# A fitted model's guesses for possibly hypothetical materials

Formula & Symmetry & System & Method & Result \\
\hline
AlCo2Nd & C2/m, monoclinic & (001) facet & ML-RPBE & adsorption energy of N by RPBE -0.94 eV \\
CrTcTa5C5 & P4/nmm, tetragonal & (001) facet & ML-r²SCAN & adsorption energy of S by r2SCAN -1.31 eV \\
AlLa3O6 & Cmc2_1, orthorhombic & (110) facet & an ML model of the study of adsorption in HSE06 (starting from r2SCAN's structures) & adsorption energy of F by HSE06 0.37 eV \\
Ag9Pd3Sr & C2/m, monoclinic & (111) facet & ML-RPBE & adsorption energy of O by RPBE 1.06 eV \\
PdRhBa6 & C2/m, monoclinic & (001) facet & ML-RPBE & adsorption energy of N by RPBE -0.36 eV \\
PdZn2 & I4/mmm, tetragonal & (110) facet & ML-RPBE & adsorption energy of CO by RPBE -0.46 eV \\
Ti10Al2B5P3Au10 & Pmn2_1, orthorhombic & (010) facet & ML-r²SCAN & adsorption energy of F by r2SCAN -0.62 eV \\
Cu4Y7BaGe12 & P2/m, monoclinic & (100) facet & ML-BEEF-vdW, on RPBE's structures & adsorption energy of H by BEEF-vdW -0.41 eV \\
MoB2 & P6/mmm, hexagonal & (0001) facet & ML-RPBE & adsorption energy of H by RPBE -0.67 eV \\
TaTi2B6 & R-3m, rhombohedral & (10-14) facet & ML-r²SCAN & adsorption energy of O by r2SCAN -1.92 eV \\
Ga2V5Ge & Fm-3m, cubic & (110) facet & ML-RPBE & adsorption energy of CH3 by RPBE -0.06 eV \\
TaMoIr6 & P-6m2 & (20-21) surface & ML-RPBE & adsorption energy of COOH by RPBE -1.17 eV \\
ZnIrHf & Cmcm, orthorhombic & (130) facet & an ML model of the study of adsorption in HSE06+D4 (starting from r2SCAN's structures) & adsorption energy of CO by HSE06+D4 -1.92 eV \\
DyNbSi2Ru3Au & Immm, orthorhombic & (010) facet & ML-r²SCAN & adsorption energy of O by r2SCAN -1.27 eV \\
PbMn5Se2 & I4/mmm, tetragonal & (001) facet & an ML model of the study of adsorption in HSE06 (starting from r2SCAN+rVV10's structures) & adsorption energy of CO by HSE06 -0.39 eV \\
PtV12Ge3 & Pmmm, orthorhombic & (001) facet & ML-RPBE & adsorption energy of H by RPBE -0.91 eV \\